ML estimates for real and hypothetical materials

Calculations on K3Mn4Ga2Cl6F9 in Cmce with ML-r²SCAN+U yield an average electron effective mass of 1.45 m_e. Calculations on CsW7Zn16 intermetallic in Cm with ML-DFT-HSE06 yield a predicted band gap of 0.00 eV.